Surrogate-model predictions

* cubic LaMg (100) deposited on orthorhombic ZrPtGe (001): ML-r2SCAN+rVV10 ideal work of separation 3.48 J m⁻²